Calculated results with some random noise added

compound & case & theory & remark & result \\
\hline
wurtzite GaN & nearest-neighbor pair of phosphorus in place of one nitrogen atom and carbon substituting for gallium & approximate HSE06 & C_Ga–P_N(+1) can rearrange into a lower defect; C_Ga–P_N can rearrange into a lower defect & binding energy with pair and constituents neutral 1.28 eV \\
silicon & interstitial H atom and the Ag-on-Si substitution on neighbouring sites & approximate HSE06 & - & pair binding energy at total charge -1 1.7 eV \\